Surrogate-model predictions

Compound	Method	Remark	Result
Pm-3m VIr3(111) on P4/mmm MnIr(101)	estimated r2SCAN+rVV10	-	separation work 5.63 J m-2
film of LaBr3(11-20) on SrMg2Sb2(10-11)	estimated r2SCAN+rVV10	-	separation work 0.37 J m-2
film of MgAl2C2(10-11) on LaNbO4(110)	estimated r2SCAN+rVV10	-	separation work 1.33 J m-2
film of TiSb2(112) on Pd2Si(11-21)	estimated r2SCAN+rVV10	-	separation work 2.03 J m-2
film of Nb2AlC(0001) on Ir2Si(001)	estimated r2SCAN+rVV10	-	separation work 5.58 J m-2
film of NiAl(110) on Mo(110)	estimated r2SCAN+rVV10	-	separation work 4.25 J m-2
film of Pd7Se4(100) on Ni5Ge3(110)	estimated r2SCAN+rVV10	-	separation work 2.78 J m-2
P-3m1 Ba5Nb4O15(0001) on R-3m Sb2Te3(0001)	estimated r2SCAN+rVV10	-	separation work 0.32 J m-2
film of Rh(111) on NdAlO3(0001)	estimated r2SCAN+rVV10	this method failed a lab check: work of separation	separation work 1.36 J m-2
film of NbIr(110) on Ti2N(110)	estimated r2SCAN+rVV10	-	separation work 4.69 J m-2
film of PdTe(10-10) on MoSe2(0001)	estimated r2SCAN+rVV10	this method failed a lab check: work of separation	separation work 0.31 J m-2
Pnnm CuSe2(101) on P42/ncm AuI(001)	estimated r2SCAN+rVV10	this method failed a lab check: work of separation	separation work 0.28 J m-2
film of MgCN2(11-20) on hexagonal BN(0001)	estimated r2SCAN+rVV10	-	separation work 0.33 J m-2
film of CoAl(110) on Ni3P(110)	estimated r2SCAN+rVV10	-	separation work 3.32 J m-2
CoAl(110)/Al2SiO5(001)	estimated r2SCAN+rVV10	this method failed a lab check: a work of adhesion's change between two substrates	ideal work of separation (W_sep) 1.1 J m-2
film of CaSe(100) on PtAs2(110)	estimated r2SCAN+rVV10	-	separation work 0.55 J m-2
Fd-3m TiW(100) [bcc (100)] on Fm-3m KI(100)	estimated r2SCAN+rVV10	this method failed a lab check: work of separation	separation work 0.47 J m-2
Pnma Ca2Si(001) on F-43m BeSe(100)	estimated r2SCAN+rVV10	-	separation work 1.39 J m-2
film of TiH2(112) on HfB2(10-11)	estimated r2SCAN+rVV10	-	separation work 3.41 J m-2
film of ZrRh3(111) on Nb(110)	estimated r2SCAN+rVV10	-	separation work 4.85 J m-2
film of Ir(110) on MnAs(10-10)	estimated r2SCAN+rVV10	-	separation work 3.85 J m-2
film of Co2MnSi(111) on TbMg(111)	estimated r2SCAN+rVV10	-	separation work 3.34 J m-2
film of SrAg5(0001) on Sn(100)	estimated r2SCAN+rVV10	-	separation work 1.6 J m-2
film of RuAl(110) on hexagonal CdSe(0001)A	estimated r2SCAN+rVV10	this method failed a lab check: work of separation	separation work 1.48 J m-2
film of Ba3TiS5(001) on CoAl2O4(110)	estimated r2SCAN+rVV10	-	separation work 1.4 J m-2
film of monoclinic Ga2O3(100) on TlBr(110)	estimated r2SCAN+rVV10	-	separation work 0.56 J m-2
film of TiRu(110) on Mo3Si(110)	estimated r2SCAN+rVV10	-	separation work 4.56 J m-2
Pm-3m LaMg(100) on Cmcm ScGe(010)	estimated r2SCAN+rVV10	-	separation work 1.56 J m-2
film of ErSb(100) on Hf2N2S(0001)	estimated r2SCAN+rVV10	this method failed a lab check: work of separation	separation work 0.96 J m-2
film of BaMoO3(100) on CoB(210)	estimated r2SCAN+rVV10	-	separation work 2.31 J m-2
film of HoHg(100) on Cu2ZnSnSe4(100)	estimated r2SCAN+rVV10	this method failed a lab check: work of separation	separation work 2.99 J m-2
film of HfB12(111) on HfGe2(010)	estimated r2SCAN+rVV10	-	separation work 4.15 J m-2